{"formula": "Fr5TlBr6", "sg": "C2/m", "xc": "ML-r²SCAN+rVV10", "formation energy [eV per atom]": -1.77}